Surrogate-model predictions

compound, case, theory, remark, result
α-GaN, As replacing a N atom paired with a Cr atom at an interstitial site, ML-estimated HSE06, shallow levels aren't counted, energy of the +1/0 transition above the valence band top 2.73 eV
α-quartz SiO2, extra N atom between lattice sites immediately neighbouring the Hf-on-Si substitution, ML-HSE06, shallow levels aren't counted, 0/-1 level relative to the VBM 3.76 eV
β-Ga2O3, nearest-neighbor pair of a vacancy on the O site and Mo replacing a Ga atom, estimated HSE06, shallow levels aren't counted, (+5/+4) level measured from the valence band maximum 0.73 eV
zinc-blende InP, nearest-neighbor pair of a Ga atom occupying a P site and Ga on the P site, ML-estimated HSE06, shallow levels aren't counted, transition level above valence band (0/-1) 0.95 eV